# Approximate values from a learned model

| Compound | Symmetry | System | Functional | WF [eV] |
|---|---|---|---|---|
| La2CoPN | P21/m | (100) surface | ML-r²SCAN | 2.38 |
| Zn5Ir3 | No. 65 | (112) face | ML-r²SCAN | 4.73 |